Estimated by a model fitted to DFT

I4/mmm K2UO4(001) on P-62m SrAs(10-10) by ML-r²SCAN+rVV10 → separation work 0.45 J m-2
Ti3Se4(10-10) (P63/m)/Rh2S3(001) (Pbcn) junction by ML-r²SCAN+rVV10 (remark: this method failed a lab check: work of separation) → separation work 1.84 J m-2